Estimates, from a fitted model

For each compound: ML-estimated index of refraction; ML-estimated bulk modulus K [GPa]
Rb9Se3IO17 is 1.56, 28.5
CaLiVF6 is 1.45, 59
CeH3OsSO7 is 1.91, 52
Au1 Cd1 Cl10 Rb1 Se1 is 1.84, 12.6
SiS₀.₀₅O₁.₉₅ is 1.54, 40.0
Ga1 K1 S2 is 2.03, 31.5
Co1 Cs1 S2 is 2.33, 28.9
Nb₀.₄₇Ta₀.₅₃BO₄ is 2.23, 278
RbNdH₂CO₅ is 1.67, 49.3
Br3 Cl2 Na3 Se1 is 1.79, 16.7
Br1 Ir3 Mg1 O8 is 2.19, 137
F4 Na1 Sm1 is 1.46, 70
K2SClF5 is 1.50, 15.8
Ba1 O3 S1 is 1.71, 52
Al₀.₃₁Ga₁.₆₉O₃ is 1.90, 187
Sc2 Se4 Sr1 is 2.82, 63